A machine-learned model estimated all of the following values to approximate the stated functional; they are not calculations or measurements. Some random noise has been added.

System: a single Ag interstitial at the interface of SiGe(001) with an overlayer of Hf5Ge3 (remark: an idealized interface); functional: ML-predicted r2SCAN; segregation energy (negative when the best interface site is more stable than a site inside the semiconductor): -2.4 eV.
Next is a film of TiN(001) on α-MoB-type MoB(112) with 6.5 Mn atoms per square nanometre at the interface (remark: not checked against measurements), where ML-predicted r2SCAN puts the relaxed work of separation (cost per unit area of detaching the film, with the impurity on the more favourable face) at 2.4 J/m².
According to ML-predicted r2SCAN, the relaxed separation energy per unit area for the Cu(111)/β-gallia-type Ga2O3(100) junction incorporating Al impurities at 5.7e14 cm⁻² (remark: not checked against measurements) equals 1.8 J/m2.
The ML-predicted HSE06 result for the neutral binding energy (referenced to the two isolated neutral defects, positive if pairing is favoured) of wurtzite BeO with an interstitial W atom sitting right next to F substituting for O is -0.36 eV.
For a system consisting of the interface between Cd(0001) and rock salt-type CaO(110) containing 8.0 atoms/nm² of C (remark: this method failed a lab check: a work of adhesion's change between two substrates), the ML-predicted r2SCAN+rVV10 impurity-modified work of separation is 0.2 J/m2.
Method: ML-predicted HSE06; property: pair dissociation energy (energy needed to split the neutral pair into isolated neutral defects); structure: an interstitial Ru atom as a nearest neighbour of the Ru_i defect in SiGe (F-43m); value: 1.0 eV.
